Estimated by a model fitted to DFT

Formula & Method & Remark & Work of separation [J/m²] \\
\hline
antifluorite Ir$_2$P (100) grown on cubic Li$_2$S (110) & surrogate r2SCAN+rVV10 & this method failed a lab check: work of separation & 1.67 \\
rhombohedral Ba$_2$PCl (0001) grown on cubic AlAs (111)A & surrogate r2SCAN+rVV10 & - & 0.71 \\
orthorhombic NiSi (001) grown on cubic Ca$_3$BiN (100) & surrogate r2SCAN+rVV10 & this method failed a lab check: work of separation & 2.26 \\
full-Heusler Co$_2$FeAl (110) grown on cubic LaB$_6$ (111) & surrogate r2SCAN+rVV10 & - & 2.58 \\
face-centered cubic Pd (100) grown on cubic Ge (110) & surrogate r2SCAN+rVV10 & this method failed a lab check: work of separation & 3.9 \\
I4/mmm VNi3(101) on Cmcm NiB(111) & surrogate r2SCAN+rVV10 & - & 5.01 \\
tetragonal BaCu$_2$O$_2$ (001) grown on hexagonal InN (10$\bar{1}$0) & surrogate r2SCAN+rVV10 & - & 1.3 \\
hexagonal MoP (0001) grown on cubic TaC (100) & surrogate r2SCAN+rVV10 & - & 3.94 \\
full-Heusler Co$_2$MnAl (100) grown on cubic HoTl (100) & surrogate r2SCAN+rVV10 & - & 3.49 \\
pyrite-type PdAs$_2$ (100) grown on hexagonal WN (0001) & surrogate r2SCAN+rVV10 & - & 3.29 \\
hexagonal Co (10$\bar{1}$0) grown on orthorhombic ScGe$_2$ (021) & surrogate r2SCAN+rVV10 & - & 3.06 \\
hexagonal Hf$_5$Ge$_3$ (10$\bar{1}$0) grown on cubic Ca (110) & surrogate r2SCAN+rVV10 & - & 1.81 \\
rhombohedral LiRhO$_2$ (10$\bar{1}$4) grown on cubic SrF$_2$ (111) & surrogate r2SCAN+rVV10 & - & 0.59 \\
tetragonal ZrAl$_3$ (001) grown on B1 HoN (100) & surrogate r2SCAN+rVV10 & this method failed a lab check: work of separation & 1.73 \\
Fd-3m LuRh2(111) on Fmmm Cs2P3(111) & surrogate r2SCAN+rVV10 & this method failed a lab check: work of separation & 1.27 \\
cubic NbC (100) grown on orthorhombic CaBr$_2$ (100) & surrogate r2SCAN+rVV10 & this method failed a lab check: work of separation & 0.34 \\